Calculated results with some random noise added

Compound, Space group, System, Method, Remark, Result
4H-SiC, P63mc, complex of germanium in place of one silicon atom and a missing silicon atom, approximate HSE06, Ge_Si–v_Si can rearrange into a lower defect; v_Si can rearrange into a lower defect, pair binding energy at total charge -2 -0.04 eV
alpha-GaN, -, nearest-neighbor pair of a F_i interstitial and Sc substituting for Ga, approximate HSE06, Sc_Ga–F_i can rearrange into a lower defect; F_i can rearrange into a lower defect, neutral binding energy 0.75 eV
rutile GeO2, -, nearest-neighbour pair of the Al-on-Ge substitution and an empty O lattice site, approximate HSE06, -, binding energy for E_F pinned at the conduction band's bottom 0.21 eV
zinc-blende GaAs, -, C_As substitution next to substitutional Ga on the As sublattice, approximate HSE06, -, binding energy for all-neutral constituents 1.49 eV
bulk 2H-WSe2, -, Cl on Se's site next to Mo on W's site, approximate HSE06, -, complex binding energy with E_F at the conduction band's bottom 0.36 eV
polar orthorhombic HfO2, -, 1NN complex of one Ta atom in place of a host Hf atom with one Mg atom in place of a host Hf atom, approximate HSE06, some electrons of Mg_Hf–Ta_Hf(-6) may be the host's own; Mg_Hf–Ta_Hf(-6) may not be converged; some electrons of Ta_Hf(-4) may be the host's own, pair binding energy at total charge -6 -1.07 eV
α-Al2O3, -, one N atom in place of a host O atom adjacent to one Cu atom in an interstitial position, approximate HSE06, -, pair binding energy (N_O(0) + Cu_i(+2) → N_O–Cu_i(+2)) 0.33 eV
wurtzite AlN, P63mc, Si-on-Al substitution and the C_N substitutional defect side by side, approximate HSE06, -, E_B (neutral) 5.08 eV
zinc-blende InP, -, Be in place of one In atom paired with substitutional N on the P sublattice, approximate HSE06, -, binding energy (positive if they attract) (Be_In(-1) + N_P(0) + 3 h⁺ → Be_In–N_P(+2)) 0.34 eV
"Hf0.5Zr0.5O2 in hafnia's polar orthorhombic form, with Hf and Zr in alternate (001) planes", -, first-neighbour pair formed by Al occupying one Hf site and a single H interstitial, approximate HSE06, -, binding energy of the -2 complex 0.15 eV
InGaZnO4, P2/m, "complex of a H_i interstitial and an extra, interstitial O atom, an ordered alloy", approximate HSE06, -, binding energy (positive if they attract) (H_i(+1) + O_i(+1) → H_i–O_i(+2)) -0.99 eV
zinc-blende ZnSe, -, V_Zn defect directly beside substitutional In on the Zn site, approximate HSE06, -, binding energy with pair and constituents neutral 1.66 eV
Si-I, -, H_i-N_i pair, approximate HSE06, -, binding energy associated with H_i(+1) + N_i(-1) → H_i–N_i(0) 2.74 eV
monoclinic ZrO2, -, vacant O site paired with the Ta-on-Zr substitution at nearest-neighbour distance, approximate HSE06, -, fixed-charge binding energy for Ta_Zr(0) + v_O(-1) + 2 e⁻ → Ta_Zr–v_O(-3) 1.11 eV
β-Ga2O3, C2/m, 1NN complex of substitutional C on the O site with a single F atom replacing O, approximate HSE06, -, equilibrium binding energy at mid-gap -0.85 eV
zircon-type ZrSiO4, -, substitutional N on the O site adjacent to the P-on-Si substitution, approximate HSE06, the host may rearrange around N_O–P_Si(+3), complex binding energy for total charge +3 -0.97 eV